P2Ru2O6F5 (P3m1) by ML-DFT-r2SCAN => mean LO phonon frequency ωLO 72.7 meV
Ba2GeO4 (Pnma, orthorhombic) by ML-DFT-r2SCAN => mean LO phonon frequency ωLO 41.9 meV
SrTiOSe2 (P2_12_12_1, orthorhombic) by ML-DFT-r2SCAN => mean LO phonon frequency ωLO 34.9 meV
Sr5Sc2Bi2O11 (P-1) by ML-DFT-r2SCAN => mean LO phonon frequency ωLO 55.5 meV
NiSrNbSbO6 (R3, rhombohedral) by ML-DFT-r2SCAN => mean LO phonon frequency ωLO 64.3 meV
Cs10PC2SI9 (P4/mmm, tetragonal) by ML-r2SCAN+rVV10 and r2SCAN => mean LO phonon frequency ωLO 12.0 meV
Ag3NbSe4 (Pmn21) by ML-r2SCAN+rVV10 and r2SCAN => mean LO phonon frequency ωLO 17.0 meV
Sr2Mg(BO3)2 (R-3m, rhombohedral) by ML-DFT-r2SCAN => mean LO phonon frequency ωLO 55.1 meV
Ag2ScAlO4 (I-4, tetragonal) by ML-DFT-r2SCAN => mean LO phonon frequency ωLO 47.9 meV
LaYO4 (C2/c, monoclinic) by ML-DFT-r2SCAN => mean LO phonon frequency ωLO 59.7 meV
Cs6Na3InGa2P6 (P1, triclinic) by ML-r2SCAN+rVV10 and r2SCAN => mean LO phonon frequency ωLO 21.5 meV
MgCo2TiS6 (I-4, tetragonal) by ML-DFT-r2SCAN => mean LO phonon frequency ωLO 36.6 meV
Al8SbAs7 (F-43m, cubic) by ML-DFT-r2SCAN => mean LO phonon frequency ωLO 49.6 meV
Ge2BiGaS5 (Cmc2_1, orthorhombic) by ML-r2SCAN+rVV10 and r2SCAN => mean LO phonon frequency ωLO 24.6 meV
Ca2Cu2SeSF2 (P4mm) by ML-DFT-r2SCAN => mean LO phonon frequency ωLO 35.6 meV
Mg2Pt3O8 (R-3m) by ML-DFT-r2SCAN => mean LO phonon frequency ωLO 63.1 meV